Within ML-r²SCAN+U, K2NiTiO4 [Pca2_1] is found to have a predicted energy gap of 3.1 eV.
Within ML-DFT (r2SCAN), Pd2Se3 [R-3m] is found to have a predicted energy gap of 0.0 eV.